# ML estimates for known or invented materials

When Ba8Al32Pd16Ru7Pt (space group R-3) is calculated with ML-DFT-r2SCAN, the largest intraband plasma frequency is 2.9 eV.

We ran ML-DFT-r2SCAN on V4WMn5 (space group C2, No. 5) and found that its largest intraband plasma frequency is 3.8 eV.